Learned estimates of DFT results for real and hypothetical materials (not simulated directly).

- amorphous Zr56Cu25Al19 oxide: ML-r2SCAN with HSE06's shift (remark: a learned potential made the glass; this method failed a lab check) estimated E$_{Tauc}$ 4.38 eV
- Ga$_5$Sb (001) in P4/nmm, tetragonal: ML-r2SCAN+rVV10 work function φ 4.55 eV
- HfPdRu$_2$ in P$\bar{3}$1c, trigonal: ML-r2SCAN (remark: without LO-TO splitting) highest optical phonon frequency at Γ 223 cm^-1
- Cu host with Y solute at T = 650 K: ML-r2SCAN ΔG$_{seg}$ (bulk → GB) -1.43 eV
- AgNbO$_3$–BiScO$_3$ heterointerface on a (001) Ba$_{0.5}$Pb$_{0.5}$TiO$_3$ substrate: an ML model of a dielectric-dependent hybrid with spin–orbit coupling (remark: this method failed a lab check) band offset CBM(BiScO$_3$) − CBM(AgNbO$_3$) 1.36 eV
- Al$_7$Ca$_4$InO$_{16}$ in Ama2, orthorhombic: ML-r2SCAN electron effective mass m* 0.49 m₀
- BiRu$_8$Sb$_7$ in P6$_3$/mmc, hexagonal: ML-r2SCAN electron-phonon resistivity at 300 K 57 micro-ohm cm
- amorphous Si57Y27Ca16 oxide: ML-r2SCAN with HSE06's shift (remark: a learned potential made the glass; this method failed a lab check) estimated E$_{Tauc}$ 6.45 eV
- a-SiZrO$_x$N$_y$ (Si:Zr = 77:23, O:N = 66:34): ML-r2SCAN with HSE06's shift (remark: a learned potential made the glass; this method failed a lab check) estimated E$_{Tauc}$ 4.00 eV
- OSrTh$_3$ in Pm$\bar{3}$m, cubic: ML-r2SCAN+rVV10, quasi-harmonic to first order mean linear thermal expansion coefficient at room temperature from r2SCAN 9.7 ppm/°C
- Ir host with Al solute at T = 650 K: ML-r2SCAN ΔG$_{seg}$ (bulk → GB) -0.24 eV
- Mg4ZnS5 in P3m1: ML-r2SCAN, quasi-harmonic to first order mean linear thermal expansion coefficient at room temperature from r2SCAN 5.6 ppm/°C
- NbNi$_3$/c-BN(001) stack: ML-r2SCAN with HSE06 band edges (remark: this method failed a lab check) n-type Schottky barrier height 3.50 eV
- BaTi$_{0.25}$Hf$_{0.75}$O$_3$–CaSnO$_3$ heterointerface on a (001) KNbO$_3$ substrate: an ML model of a dielectric-dependent hybrid with spin–orbit coupling (remark: this method failed a lab check) band offset VBM(BaHf$_{0.75}$Ti$_{0.25}$O$_3$) − VBM(CaSnO$_3$) 0.54 eV
- Ba2InWO6 in C2/m: ML-r2SCAN+U effective hole mass 7.6 m₀
- O$_6$PSrV (100) in P2$_1$/c, monoclinic, from the bulk band edges: ML-r2SCAN ionization potential (IP) 8.33 eV
- GeMg$_8$Ni$_7$P$_{32}$Sn$_{16}$ in P$\bar{4}$, tetragonal: ML-HSEsol estimated E$_{gap}$ 0.34 eV
- Cs$_2$F$_4$H$_2$Si in P1, triclinic: ML-HSE06 estimated E$_{gap}$ 7.11 eV
- AlSb$_{0.5}$As$_{0.5}$–GaSb$_{0.75}$P$_{0.25}$ heterointerface on a (001) GaAs substrate: ML-HSE06 with spin–orbit coupling (remark: this method failed a lab check) band offset CBM(GaP$_{0.25}$Sb$_{0.75}$) − CBM(AlAs$_{0.5}$Sb$_{0.5}$) 0.21 eV
- LaAlO$_3$(10$\bar{1}$4) (rhombohedral perovskite structure) with an Ir(001) overlayer: ML-r2SCAN+rVV10 with HSE06 band edges n-type Schottky barrier height 2.16 eV
- PdS$_2$(001) with a WSi$_2$(101) overlayer: ML-r2SCAN+rVV10 with HSE06 band edges (remark: this method failed a lab check) n-type Schottky barrier height 0.38 eV
- amorphous SiO$_2$/HfO$_2$ with a mixed-oxide dipole layer (75% Sr, 25% Ce): ML-r2SCAN (remark: a learned potential made the glass; this method failed a lab check; the HfO2 is largely crystalline) V$_{th}$ shift -0.912 V
- CrGaMg$_{10}$S$_{16}$ in P4/nmm, tetragonal: ML-r2SCAN (remark: without LO-TO splitting) highest optical phonon frequency at Γ 414 cm^-1
- Ba15Ti6B3C2N23 in Cc, (11-2) surface: ML-r2SCAN+rVV10 ionization potential (IP) 2.17 eV
- GdInPd (11$\bar{2}$0) in P$\bar{6}$2m, hexagonal: ML-r2SCAN surface energy γ 1.21 J m-2
- a-Sb$_{0.16}$Te$_{0.12}$Se$_{0.51}$S$_{0.21}$: ML-r2SCAN+rVV10 (remark: a learned potential made the glass) Young's modulus E 16.0 GPa
- AlF$_8$N$_{14}$Ti$_{14}$ in P$\bar{3}$m1, trigonal: ML-r2SCAN plasma energy 2.85 eV
- ReRh$_3$Ti$_3$Zr$_3$ in P4/mmm, tetragonal: ML-r2SCAN compression modulus 174 GPa
- Ni$_3$Rh$_4$ (411) in I4/mmm, tetragonal: ML-r2SCAN work function φ 4.82 eV
- amorphous Mg58Zr29B13 oxide: ML-r2SCAN+rVV10 (remark: a learned potential made the glass) Young's modulus E 124 GPa
- CoTiY in P4/nmm, tetragonal: ML-r2SCAN formation energy per atom -0.12 eV/atom
- Ca$_3$Hf$_2$MgO$_{12}$Zr$_2$ in P4$_2$/n, tetragonal: ML-r2SCANh (remark: without LO-TO splitting) highest optical phonon frequency at Γ 811 cm^-1